Surrogate-model predictions

NiS(11-20) on an Y3Ge5(001) substrate
functional: estimated r2SCAN+rVV10
work of interfacial separation: 1.68 J/m²

Na4OI2(001) on a TaON(11-1) substrate
functional: estimated r2SCAN+rVV10
work of interfacial separation: 0.32 J/m²

P63/mmc Nb2AlC(10-10) on I41/amd GdVO4(100)
functional: estimated r2SCAN+rVV10
remark: this method failed a lab check: work of separation
work of interfacial separation: 1.03 J/m²

Pm-3m CsHgF3(100) on Pm-3m Ca3PN(100)
functional: estimated r2SCAN+rVV10
work of interfacial separation: 3.38 J/m²

Al(111) on a BaAg2(011) substrate
functional: estimated r2SCAN+rVV10
work of interfacial separation: 1.33 J/m²

Im-3m Na(100) on Fm-3m GeTe(111)
functional: estimated r2SCAN+rVV10
remark: this method failed a lab check: work of separation
work of interfacial separation: 0.9 J/m²

I4/mmm Pr2O2Te(103) on Fd-3m Ge(110)
functional: estimated r2SCAN+rVV10
work of interfacial separation: 0.94 J/m²

NiAl(110) deposited on Zr-terminated SrZrO3(010)
functional: estimated r2SCAN+rVV10
remark: this method failed a lab check: a work of adhesion's change between two substrates
work of separation (WoS): 1.29 J/m²

CoSn(10-10) on a Sb2Te(0001) substrate
functional: estimated r2SCAN+rVV10
work of interfacial separation: 1.22 J/m²

CoSi(100) on a VTc(100) substrate
functional: estimated r2SCAN+rVV10
work of interfacial separation: 5.14 J/m²

CaCN2(01-12) on an In4Sn3O12(001) substrate
functional: estimated r2SCAN+rVV10
work of interfacial separation: 1.09 J/m²

Bi2TeO5(100) on a CaTiO3(010) substrate
functional: estimated r2SCAN+rVV10
work of interfacial separation: 1.16 J/m²

Co2FeAl(110) on a FeAs2(010) substrate
functional: estimated r2SCAN+rVV10
remark: this method failed a lab check: work of separation
work of interfacial separation: 2.4 J/m²

Ta(110) deposited on Ta-terminated Ta2B(001)
functional: estimated r2SCAN+rVV10
remark: this method has passed no lab check, and failed one on pairs that react
work of separation (WoS): 4.96 J/m²

I4/mmm Pr2O2Te(101) on I4/mmm Ba2ZnN2(101)
functional: estimated r2SCAN+rVV10
work of interfacial separation: 1.81 J/m²

Ti3InN(100) on a Mo2N(001) substrate
functional: estimated r2SCAN+rVV10
work of interfacial separation: 5.24 J/m²

CoGe2(201) on a TaB2(0001) substrate
functional: estimated r2SCAN+rVV10
work of interfacial separation: 4.31 J/m²

Be(0001) deposited on Ta-terminated ε-TaN-type TaN(0001)
functional: estimated r2SCAN+rVV10
remark: this method has passed no lab check, and failed one on pairs that react
work of separation (WoS): 4.76 J/m²

Pt(110) on a ScF3(100) substrate
functional: estimated r2SCAN+rVV10
remark: this method failed a lab check: work of separation
work of interfacial separation: 0.51 J/m²

YAg(100) on a TmOI(001) substrate
functional: estimated r2SCAN+rVV10
remark: this method failed a lab check: work of separation
work of interfacial separation: 1.01 J/m²

YB6(111) on a RhTe(10-10) substrate
functional: estimated r2SCAN+rVV10
work of interfacial separation: 0.65 J/m²

BaSrTi2O6(100) [perovskite (110)] on an YNiBi(110) substrate
functional: estimated r2SCAN+rVV10
work of interfacial separation: 1.63 J/m²

Ni3S2(10-11) on a Mg(10-11) substrate
functional: estimated r2SCAN+rVV10
work of interfacial separation: 1.61 J/m²

Ama2 Sr2SnS4(100) on Fd-3m Ca2Ta2O7(110)
functional: estimated r2SCAN+rVV10
work of interfacial separation: 0.62 J/m²

InNbO4(010) on a Sr3SiO(100) substrate
functional: estimated r2SCAN+rVV10
work of interfacial separation: 1.44 J/m²

LaRu2(100) on a Ni(100) substrate
functional: estimated r2SCAN+rVV10
work of interfacial separation: 3.77 J/m²

CuZn(110) deposited on WO3(010)
functional: estimated r2SCAN+rVV10
remark: this method failed a lab check: a work of adhesion's change between two substrates
work of separation (WoS): 0.84 J/m²

Co2Si(100) on a SnTe(100) substrate
functional: estimated r2SCAN+rVV10
remark: this method failed a lab check: work of separation
work of interfacial separation: 2.55 J/m²

SrPd2(100) on a ZnIn2Te4(100) substrate
functional: estimated r2SCAN+rVV10
remark: this method failed a lab check: work of separation
work of interfacial separation: 1.95 J/m²

hexagonal YSi2(10-11) on a TiAl(110) substrate
functional: estimated r2SCAN+rVV10
work of interfacial separation: 2.48 J/m²

NbIr(110) on a SiS2(110) substrate
functional: estimated r2SCAN+rVV10
remark: this method failed a lab check: work of separation
work of interfacial separation: 1.23 J/m²

AlTi4N3(0001) on a ZrW2(111) substrate
functional: estimated r2SCAN+rVV10
work of interfacial separation: 5.3 J/m²